Properties predicted by machine learning for possibly hypothetical materials.

We ran ML-DFT-r2SCAN on SrBi (Cmcm) and found that its ω_max is 142 cm⁻¹.